Approximate values: calculated results with some random noise added.

Method: approximate r2SCAN with hybrid band edges; property: conduction band offset (Hf0.6Mg0.4O1.6 relative to WS2); structure: a Hf0.6Mg0.4O1.6 gate dielectric on single-layer WS2 (remark: a learned potential made the glass; this method failed its lab check); value: about 2.0 eV.
Approximate r2SCAN puts the lowest energy found relative to the nearest-neighbour configuration for defects 4.36 Å apart in charge state -2 for Al on Si's site next to B on Si's site in 3C-SiC (F-43m) at about -0.11 eV.
Checked the approximate r2SCAN+rVV10 with HSE06 band edges CBM of SrS relative to HfO2 for a cubic SrS(100)/tetragonal HfO2(100) stack and got -1.04 eV.
The entry for the TaC(100)/single-layer SnS contact (remark: the sheet didn't stay whole; this method failed a lab check: a barrier's change between two contacts, against spectra) records the approximate r2SCAN+rVV10 with HSE06 band edges n-type Schottky barrier as 0.35 eV.
